# A fitted model's guesses for known or invented materials

With ML-r2SCAN+D4, from the Fermi surface, we obtain for Th4Mn5Co2Ge3H4 (P-6, no. 174) a ⟨ωp⟩ of 1.31 eV.